Y₃Sc₂Ga₂Ir₂Pd₂ (R3m) / ML-r²SCAN, quasi-harmonic to first order / average linear CTE at 300 K (r2SCAN) 11.0 ppm/°C